Approximate values from a learned model for real and hypothetical materials.

With ML-HSE06 + SOC, we obtain for the InAs/Al0.9375In0.0625As heterojunction on a (001) InAs0.8125Sb0.1875 substrate (remark: this method failed a lab check) an electron barrier from the first layer into the second of 0.85 eV.
Calculations on Mg4P2O9 (space group No. 165) with ML-r²SCAN (remark: without LO-TO splitting) yield a highest zone-center phonon of 994 cm⁻¹.
Calculations on InAs/In0.25Al0.75As0.1875Sb0.8125 on GaAs(001) with ML-HSE06 + SOC (remark: this method failed a lab check) yield an electron barrier from the first layer into the second of 0.65 eV.
With ML-HSE, we obtain for Zr2Yb2O7 (space group No. 227) an electronic permittivity of 4.06.
Calculations on HfCl4 (space group No. 13) with ML-r2SCAN+rVV10 yield a formation energy of -2.18 eV per atom.
Calculations on the NaSbO3/Na0.5K0.5NbO3 heterojunction on a (001) NdScO3 substrate with an ML model of a dielectric-dependent hybrid + SOC (remark: this method failed a lab check) yield an electron barrier from the first layer into the second of 0.74 eV.
With ML-HSE06 + SOC, we obtain for the Mg0.3125Cd0.6875Se/MgSe heterojunction on a (001) CdSe substrate (remark: this method failed a lab check) an electron barrier from the first layer into the second of 0.93 eV.
With ML-r2SCAN+rVV10 with HSE06 band edges, we obtain for I41/a SrMoO4(001) on Pca21 Bi2MoO6(120) a valence offset (film less substrate) of -1.04 eV.